Estimates for ideal, clean interfaces

Compound	Theory	Remark	Result
face-centered cubic nickel (111) deposited on orthorhombic copper monotelluride (001)	surrogate r²SCAN+rVV10	-	work of separation per unit area 1.39 J m-2
Fm-3m TiN(100) on I4/mmm WSi2(001)	surrogate r²SCAN+rVV10	-	work of separation per unit area 1.64 J m-2
β-PbF2 (110) deposited on tetragonal barium titanate (110)	surrogate r²SCAN+rVV10	-	work of separation per unit area 0.86 J m-2
face-centered cubic nickel (110) deposited on cubic erbium antimonide (100)	surrogate r²SCAN+rVV10	-	work of separation per unit area 2.63 J m-2
monoclinic molybdenum dioxide (010) deposited on cubic SrTl (100)	surrogate r²SCAN+rVV10	-	work of separation per unit area 2.23 J m-2
CsCl-type PrHg (111) deposited on NaCl-type lanthanum bismuthide (100)	surrogate r²SCAN+rVV10	-	work of separation per unit area 1.23 J m-2
orthorhombic scandium(III) sulfide (001) deposited on spinel silver molybdate (110)	surrogate r²SCAN+rVV10	-	work of separation per unit area 1.13 J m-2
tetragonal Hf5Te4 (110) deposited on chalcopyrite silver gallium telluride (101)	surrogate r²SCAN+rVV10	this method failed a lab check: work of separation	work of separation per unit area 0.73 J m-2
fcc gold (110) deposited on trigonal tantalum hemicarbide (01-11)	surrogate r²SCAN+rVV10	-	work of separation per unit area 2.94 J m-2
cubic YPt3 (100) deposited on tetragonal CuAu (110)	surrogate r²SCAN+rVV10	-	work of separation per unit area 3.35 J m-2
orthorhombic chromium monoboride (010) deposited on chalcopyrite silver gallium telluride (101)	surrogate r²SCAN+rVV10	this method failed a lab check: work of separation	work of separation per unit area 2.38 J m-2
hexagonal Sc5Si3 (0001) deposited on trigonal calcium iodide (0001)	surrogate r²SCAN+rVV10	this method failed a lab check: work of separation	work of separation per unit area 0.43 J m-2
hexagonal strontium (10-11) deposited on orthorhombic bismuth indate (100)	surrogate r²SCAN+rVV10	this method failed a lab check: work of separation	work of separation per unit area 2.23 J m-2
tetragonal titanium hydride (112) deposited on monoclinic titanium monoxide (20-1)	surrogate r²SCAN+rVV10	-	work of separation per unit area 2.62 J m-2
cubic vanadium nitride (100) deposited on α-Ta (110)	surrogate r²SCAN+rVV10	-	work of separation per unit area 3.67 J m-2
orthorhombic strontium hydride (011) deposited on trigonal gallium phosphate (0001)	surrogate r²SCAN+rVV10	-	work of separation per unit area 1.9 J m-2
Ir(001) on AlN(11−20) (wurtzite structure)	surrogate r²SCAN+rVV10	this method failed its lab check	interface separation energy 3.13 J m-2
orthorhombic barium zinc fluoride (010) deposited on cubic barium magnesium tungstate (100)	surrogate r²SCAN+rVV10	-	work of separation per unit area 0.77 J m-2
orthorhombic YCuS2 (101) deposited on trigonal Sm2O2Se (01-11)	surrogate r²SCAN+rVV10	-	work of separation per unit area 0.85 J m-2
trigonal IrGe4 (0001) deposited on cubic iridium (100)	surrogate r²SCAN+rVV10	-	work of separation per unit area 4.21 J m-2
cubic scandium monoselenide (100) deposited on hexagonal Ta2GaC (0001)	surrogate r²SCAN+rVV10	-	work of separation per unit area 2.25 J m-2
P63/mmc LiO(10-12) on R-3m CuCrO2(11-20)	surrogate r²SCAN+rVV10	-	work of separation per unit area 1.98 J m-2
B2 PrMg (110) deposited on hexagonal potassium phosphide (0001)	surrogate r²SCAN+rVV10	this method failed a lab check: work of separation	work of separation per unit area 0.35 J m-2
Fm-3m ThN(100) on Fm-3m Co2FeSi(100)	surrogate r²SCAN+rVV10	-	work of separation per unit area 3.31 J m-2
fcc cobalt (100) deposited on orthorhombic Sr3Sn2O7 (100)	surrogate r²SCAN+rVV10	this method failed a lab check: work of separation	work of separation per unit area 0.76 J m-2
B2 TiRe (100) deposited on hexagonal yttrium diboride (11-20)	surrogate r²SCAN+rVV10	-	work of separation per unit area 4.55 J m-2
rhombohedral yttrium oxyfluoride (0001) deposited on post-perovskite CaPtO3 (010)	surrogate r²SCAN+rVV10	-	work of separation per unit area 0.87 J m-2
strontium (001) deposited on cobalt monosilicide (110)	surrogate r²SCAN+rVV10	this method has passed no lab check, and failed one on pairs that react	interface separation energy 1.94 J m-2
trigonal lithium hexafluorozirconate (20-21) deposited on orthorhombic SrCaSn (100)	surrogate r²SCAN+rVV10	-	work of separation per unit area 0.31 J m-2
hexagonal niobium gallium carbide (0001) deposited on hexagonal palladium silicide (10-10)	surrogate r²SCAN+rVV10	-	work of separation per unit area 4.39 J m-2
orthorhombic Nb3B4 (001) deposited on orthorhombic ScAlN2 (010) [wurtzite (10-10)]	surrogate r²SCAN+rVV10	this method failed a lab check: work of separation	work of separation per unit area 2.52 J m-2
α-SeO2 (100) deposited on orthorhombic AlGaN2 (100) [wurtzite (11-20)]	surrogate r²SCAN+rVV10	-	work of separation per unit area 0.91 J m-2